{"compound": "a-SiSe (atomic ratio Si:Se = 29:71)", "method": "ML-r2SCAN+D3", "remark": "a learned potential made the glass", "formation energy [eV/atom]": -0.35}
{"compound": "Ga2InS3Sb", "space_group": "P3", "method": "ML-r2SCAN+rVV10", "bulk modulus [GPa]": 38.9}
{"compound": "AgO12Ta3Zn4", "space_group": "P21/c", "method": "ML-r²SCAN", "bulk modulus [GPa]": 173}
{"compound": "wattersite CrHg5O6", "method": "ML-r2SCAN+U and HSE06", "static dielectric constant": 10.6}
{"compound": "interface between a-Gd2O3 and 3C-SiC", "method": "ML-r2SCAN with hybrid band edges", "remark": "a learned potential made the glass; this method failed a lab check", "electron barrier [eV]": 2.58}
{"compound": "orthorhombic CaTi2O4(001)/cubic K3OI(110) stack, fit 2", "method": "ML-r2SCAN+rVV10", "remark": "this method failed a lab check", "work of separation [J/m²]": 0.93}
{"compound": "AuLaPdRh", "space_group": "Pmmm", "system": "(2 1 2) surface", "method": "ML-r²SCAN", "adsorption energy of O by r2SCAN [eV]": -0.31}
{"compound": "AlIr5Si", "space_group": "P4/mmm", "system": "(1 1 1) surface", "method": "ML-r²SCAN", "work function [eV]": 5.02}